Estimated by a model fitted to DFT

According to ML-r²SCAN+rVV10, cubic Mo3Ge(100)/tetragonal NbGa3(101) has a work of separation of 3.64 J/m².
According to ML-r²SCAN+rVV10, tetragonal In(001)/tetragonal Ta2B(001) has a work of separation of 2.54 J/m².